Read every value below as a machine-learned estimate of what the stated method would give, not as a calculation or measurement. Some random noise has been added.

The value we adopt for the surrogate HSE06 binding energy (positive if they attract) (between neutral defects) of the Hf–Cr complex ($\mathrm{Hf_{i}}$–$\mathrm{Cr_{C}}$) in C (carbon) (Fd$\bar{3}$m) is 7.3 eV.
Property: E$_{bind}$ (positive means attraction) for neutral defects; system: a nearest-neighbor $\mathrm{N_{C}}$–$\mathrm{Cu_{i}}$ pair in 3C-silicon carbide; surrogate HSE06 value: 0.81 eV.
The short answer is that the surrogate HSE06 association energy (isolated defects minus complex) for neutral defects for the sodium–ruthenium complex (Na$_\text{Ga}$–Ru$_\text{i}$) in gallium nitride is about 4.54 eV.
For a defect pair in ML MoTe2 with the rhenium-on-Te substitution next to carbon substituting for Mo (remark: all defects neutral), surrogate HSE06 gives the defect-pair binding energy as 2.8 eV.
Density functional theory with surrogate HSE06 puts the binding energy of the complex (positive = bound) for neutral pair from neutral constituents for the chlorine–tellurium complex (Cl_O–Te_O) in cuprite Cu₂O at 0.2 eV.
